Output of a DFT surrogate for possibly hypothetical materials (not calculations)

an ML model of the study of adsorption in HSE06 (starting from r²SCAN's structures) gives the (02-21) ThPPd<sub>2</sub> surface [P3] an adsorption energy E<sub>ads</sub> of HCOO calculated with the HSE06 hybrid functional of -3.0 eV.
ML-r²SCAN predicts that a Zr<sub>3</sub>Be/HfSiO<sub>4</sub> stack (remark: a learned potential made the glass; this method failed a lab check) has an EWF of 3.9 eV.